Estimated by a model fitted to DFT

crystal & method & ideal work of separation [J/m^2] \\
\hline
R-3m KBiS2(10-14) on Fm-3m ZrO2(111) & estimated r2SCAN+rVV10 & 0.5 \\